Every entry in this file is a machine-learned estimate of what the listed functional would return, not a calculated or measured result. Some random noise has been added.

At the ML-estimated r²SCAN level, the work of separation (relaxed separated slabs minus the joined interface, per unit area, with the impurity on its preferred side) for the Pb(111)/RuB2(110) junction incorporating Cl at 2.7 atoms per nm² (remark: not checked against measurements) is 0.68 J/m^2.
For reference, the ML-estimated r²SCAN relaxed separation work (lower of the values for leaving the impurity on the film or on the substrate) for the Pd(001)/β-silicon nitride-structured Si3N4(0001) junction incorporating 2.7 O atoms per square nanometre (remark: not checked against measurements) is 1.5 J/m^2.
We report the ML-estimated r²SCAN+rVV10 interfacial work of separation (both surfaces relaxed, impurity retained by the one that binds it more strongly) for Cu(111)/RuO2(100) with an amount of B equivalent to 0.35 ML between film and substrate (remark: this method has passed no lab check, and failed one on pairs that react) as 1.4 J/m^2.
Turning to the Nb(110)/V2C(111) interface with Al impurities at 1.2e15 cm⁻² (remark: not checked against measurements), the ML-estimated r²SCAN relaxed work of separation (impurity left on the energetically preferred surface) amounts to 3.3 J/m^2.
ML-estimated r²SCAN+rVV10 | Cr(110) deposited over 11.3 atoms of O per square nanometre on VN(110) (remark: this method has passed no lab check, and failed one on pairs that react) | relaxed adhesion energy (work per area to split the interface, minimized over which surface keeps the impurity) | 1.5 J/m^2
If ML-estimated r²SCAN+rVV10 is used for Pd-terminated PdCoO2(0001) coated with Pt(001), with 12.2 H atoms per square nanometre at the boundary (remark: this method has passed no lab check, and failed one on pairs that react), the resulting relaxed work of separation (cost per unit area of detaching the film, with the impurity on the more favourable face) is 3.3 J/m^2.
For the RuAl(110)/YAlO3(100) stack with S at 7.9 atoms per nm² between the layers (remark: not checked against measurements), we find the ML-estimated r²SCAN impurity-modified work of separation to be 0.2 J/m^2.
Turning to the La(111)/Al-terminated Ti3AlC2(0001) interface after the addition of Mg at a coverage of 0.44 ML (remark: this method has passed no lab check, and failed one on pairs that react), the ML-estimated r²SCAN+rVV10 relaxed interfacial work of separation amounts to 2.4 J/m^2.
The value we adopt for the ML-estimated r²SCAN+rVV10 work of separation after relaxation of an overlayer of Pt(111) on Ni2B(101) with an amount of O equivalent to 0.93 ML at the buried interface (remark: this method has passed no lab check, and failed one on pairs that react) is 0.39 J/m^2.
Evaluating the work of separation (relaxed, with the impurity staying on whichever surface gives the lower energy) for the In(101)/Si2N2O(010) boundary decorated with 1.3e15 H atoms per square centimetre (remark: not checked against measurements) with ML-estimated r²SCAN gives 0.1 J/m^2.
Next is the Bi(0001)/LaScO3(010) stack with an amount of O equivalent to 2.43 ML between the layers (remark: not checked against measurements), where ML-estimated r²SCAN puts the interfacial work of separation (both surfaces relaxed, impurity retained by the one that binds it more strongly) at 1.1 J/m^2.
Question: For Ta2Si(101) coated with Sb(0001), with 8.2e14 S atoms per square centimetre at the boundary (remark: not checked against measurements), what is the relaxed separation work (lower of the values for leaving the impurity on the film or on the substrate) in ML-estimated r²SCAN? Answer: 0.2 J/m^2.
